Surrogate-model predictions

compound, space group, system, method, remark, result
hafnium(IV) oxide (HfO2), #29, defect pair of a tungsten dopant on a hafnium site and interstitial oxygen, ML-HSE06, -, complex binding energy for EF at midgap (isolated defects minus complex) 1.11 eV
InGaAs2, P-4m2, "Co migration by the interstitial mechanism, ordered zinc-blende, charge 0", estimated r2SCAN, -, migration barrier 0.18 eV
ordered Hf0.5Zr0.5O2, #7, "defect pair of a carbon dopant on a zirconium site and an iodine dopant on an oxygen site, ordered alloy phase", ML-predicted HSE06, shallow levels aren't counted, (7+/5+) charge transition level below the CBM 5.26 eV
zinc-blende InP, F-43m, Be on In's site next to interstitial O, estimated HSE06, -, complex binding energy for neutral pair from neutral constituents (isolated defects minus complex) 0.41 eV
3C-carborundum, -, "vacancy-mediated chromium diffusion on the silicon sublattice, singly negative", estimated r2SCAN, -, migration barrier 4.19 eV
α-quartz SiO2, P3221, As on Si's site next to interstitial Cu, ML-estimated HSE06, -, complex binding energy for As_{Si}• + Cu_{i}•• -> (As_{Si}–Cu_{i})••• (isolated defects minus complex) -2.2 eV
hafnium(IV) silicate (HfSiO4), #141, defect pair of a molybdenum dopant on a hafnium site and a tin dopant on a silicon site, ML-HSE06, -, complex binding energy for neutral pair from neutral constituents (isolated defects minus complex) 0.21 eV
h-boron nitride, #194, defect pair of an arsenic dopant on a boron site and a magnesium dopant on a boron site, ML-predicted HSE06, -, complex binding energy for EF at midgap (isolated defects minus complex) 1.76 eV
gallium mononitride (GaN), -, defect pair of a fluorine dopant on a nitrogen site and a sulfur dopant on a nitrogen site, ML-estimated HSE06, -, complex binding energy for neutral pair from neutral constituents (isolated defects minus complex) 0.69 eV
aluminium nitride (AlN), -, defect pair of a tin dopant on an aluminum site and the chlorine interstitial, ML-predicted HSE06, -, complex binding energy for Sn_{Al}• + Cl_{i}• -> (Sn_{Al}–Cl_{i})•• (isolated defects minus complex) -0.6 eV
diamond cubic Si, Fd-3m, Ag on Si's site next to interstitial Li, estimated HSE06, shallow levels aren't counted, (0/1-) charge transition level above the VBM 0.77 eV
rhombohedral LaAlO3, R-3c, vacancy of O next to interstitial Cl, ML-HSE06, -, complex binding energy for Vac_{O}•• + Cl_{i}′ -> (Vac_{O}–Cl_{i})• (isolated defects minus complex) 2.09 eV
ceria (CeO2), Fm-3m, Al on Ce's site next to In on Ce's site, estimated HSE06, -, complex binding energy for neutral pair from neutral constituents (isolated defects minus complex) 1.13 eV
zinc monoxide (ZnO), -, defect pair of an iron dopant on a zinc site and an oxygen vacancy defect, ML-estimated HSE06, -, complex binding energy for Fe_{Zn}× + Vac_{O}× -> (Fe_{Zn}–Vac_{O})× (isolated defects minus complex) 0.15 eV
m-zirconium(IV) oxide, -, defect pair of a calcium dopant on a zirconium site and a gallium dopant on an oxygen site, ML-HSE06, -, complex binding energy for Ca_{Zr}′′ + Ga_{O}′ -> (Ca_{Zr}–Ga_{O})′′′ (isolated defects minus complex) -0.18 eV
beta-Si3N4, P63/m, Sc on Si's site next to Ti on Si's site, surrogate HSE06, -, complex binding energy for Sc_{Si}′ + Ti_{Si}′ -> (Sc_{Si}–Ti_{Si})′′ (isolated defects minus complex) -0.57 eV
hexagonal lanthanum sesquioxide, #164, defect pair of an aluminum dopant on a lanthanum site and a carbon dopant on a lanthanum site, estimated HSE06, shallow levels aren't counted, (5-/6-) charge transition level above the VBM 5.15 eV
c-diindium trioxide, -, defect pair of a barium dopant on an indium site and a titanium dopant on an indium site, estimated HSE06, shallow levels aren't counted, (2+/1+) charge transition level above the VBM 0.25 eV
anatase titanium(IV) oxide, -, "vacancy-mediated iron diffusion on the titanium sublattice, net charge -4", ML-estimated r2SCAN, -, migration barrier 2.13 eV
2H-moly disulfide, #194, defect pair of a tantalum dopant on a molybdenum site and a titanium dopant on a molybdenum site, estimated HSE06, -, complex binding energy for Ta_{Mo}′ + Ti_{Mo}′′ -> (Ta_{Mo}–Ti_{Mo})′′′ (isolated defects minus complex) -1.01 eV
bixbyite scandium sesquioxide, -, "palladium diffusing interstitially, net charge 0", surrogate r2SCAN, -, migration barrier 0.8 eV
rutile germanium(IV) oxide, -, defect pair of a magnesium dopant on a germanium site and a titanium dopant on a germanium site, ML-estimated HSE06, -, complex binding energy for Mg_{Ge}′′ + Ti_{Ge}× -> (Mg_{Ge}–Ti_{Ge})′′ (isolated defects minus complex) 0.16 eV
tetragonal tin(II) oxide, -, "carbon diffusing interstitially, doubly positive", estimated r2SCAN, -, migration barrier 1.06 eV
orthorhombic disilicon dinitride oxide, -, "gallium diffusing interstitially, singly negative", ML-r2SCAN, -, migration barrier 0.77 eV